Machine-learning estimates, not calculations

crystal	method	remark	result
Fm-3m TiN (100) deposited on Cmcm SnSe (010)	surrogate r²SCAN+rVV10	this method failed a lab check: work of separation	interface separation energy 1 J m-2
F-43m ZnSe (111)A deposited on P6₃/mmc SrAgP (10-10)	surrogate r²SCAN+rVV10	-	interface separation energy 0.7 J m-2
film of Ga (010) on YOF (0001)	surrogate r²SCAN+rVV10	this method failed a lab check: a work of adhesion's change between two substrates	work of interfacial separation per unit area 0.3 J m-2
P-3m1 CaI₂ (0001) deposited on P-4m2 AlInP₂ (100) [zincblende (110)]	surrogate r²SCAN+rVV10	-	interface separation energy 0.2 J m-2